At the ML-r2SCAN+rVV10 level, ZnLuRbPoCl4(010) surface [P2_1] shows an ionization potential of 5.26 eV.

According to ML-r2SCAN with hybrid band edges, Dy0.6Al0.4O1.5/single-layer WSe2 (remark: a learned potential made the glass; this method failed a lab check; 4f levels left out) has an electron barrier of 2.42 eV.